# A fitted model's guesses for materials that may not exist (not first-principles results)

Q: What does ML-r2SCAN give for tetragonal Ga$_2$MoF$_8$ in #99?
A: The mean field temperature is 17 K.